We used a machine-learned model to estimate what the named method would give for every value below; these are not calculations or measurements. Some random noise has been added.

In the estimated HSE06 description of diamond-cubic Ge (Fd-3m) containing an interstitial C atom attached to a single Se2V defect, the trapping energy (energy released when the neutral cluster binds one more neutral interstitial) is 2.0 eV.
The estimated r2SCAN segregation energy (minimum dopant energy over interface sites minus its energy within the semiconductor) for the Ti2AlC (MAX phase)/germanium (001) interface with substitutional Se (remark: an idealized interface) is -2.90 eV.
In the case of a pair made of S at an interstitial site and B at an interstitial site in A-La2O3, the binding energy of the complex (isolated defects minus complex) for neutral pair from neutral constituents from estimated HSE06 is about 6.0 eV.
At the estimated HSE06 level, the interstitial binding energy (relative to the existing neutral cluster and a distant neutral interstitial, positive if bound) for a complex of one vacancy and three Bi on adjoining lattice sites in Si after capturing a single N interstitial is 1.65 eV.
Checked the estimated HSE06 neutral-interstitial binding energy for a single Cr interstitial attached to a monovacancy with one Bi substituted in its first shell in diamond cubic Si (Fd-3m) and got 2.15 eV.
The interface segregation energy (lowest-energy interface site minus semiconductor bulk site) obtained with estimated r2SCAN for the Sb_Si substitutional defect at the interface between Sc3Si5 and SiGe (001) (remark: an idealized interface) is about -1.52 eV.
At the estimated r2SCAN level, the best-site segregation energy for one Ga atom in place of a host Si atom at the SiGe (110) face beneath a layer of C49-TiSi2 (C49) (remark: an idealized interface) is -0.2 eV.
Our estimated HSE06 estimate of the binding energy (positive if they attract) (between neutral defects) for a substitutional scandium dopant adjacent to molybdenum at an interstitial site in Si is 1.9 eV.
With the estimated HSE06 functional, the binding energy (positive if they attract) (between neutral defects) for oxygen-site antimony complexed with an aluminum interstitial defect in monoclinic zirconium oxide works out to about 1.5 eV.
The estimated HSE06 data give the binding energy (positive if they attract) (between neutral defects) for a hydrogen interstitial paired with a beryllium-for-silicon substitution in zircon-type ZrSiO₄ as 5.45 eV.
Entry for interstitial Au attached to a vacant site bordered by one B in substitutional positions in diamond-cubic germanium (No. 227): estimated HSE06 interstitial trapping energy (energy before capture minus energy after, neutral charge states throughout) = about 4.87 eV.
The interstitial trapping energy for a single S interstitial attached to a complex of one vacancy and one Ga on adjoining lattice sites in diamond cubic Si (Fd-3m) (remark: all defects neutral), according to estimated HSE06, is about 5.8 eV.
Our estimated r2SCAN estimate of the relaxed work of separation for a film of lithium (110) on rock salt-structured hafnium carbide (110) with B at 12.6 atoms per nm² at the interface (remark: not checked against measurements) is 2.0 J m⁻².
System: an extra Co atom between lattice sites at the boundary between silicon (110) and a film of CaGe (CrB type) (remark: an idealized interface); functional: estimated r2SCAN; dopant segregation energy (positive if the dopant prefers the semiconductor interior to every interface site): about -1.40 eV.
